Surrogate-model predictions

| Compound | Theory | Remark | W_sep [J/m2] |
|---|---|---|---|
| ScRh₃(100) (Pm-3m)/Cu₃TaS₄(100) (P-43m) | ML-estimated r2SCAN+rVV10 | this method failed a lab check: work of separation | 1.89 |
| RbSmSe₂(0001) (R-3m)/RbLuO₂(0001) (R-3m) | ML-estimated r2SCAN+rVV10 | - | 0.48 |
| Dy(10-10) (P6₃/mmc)/BeSe(100) (F-43m) | ML-estimated r2SCAN+rVV10 | this method failed a lab check: work of separation | 2.01 |
| R-3m RbSmO2(10-11) on P-3m1 SnS2(0001) | ML-estimated r2SCAN+rVV10 | - | 0.45 |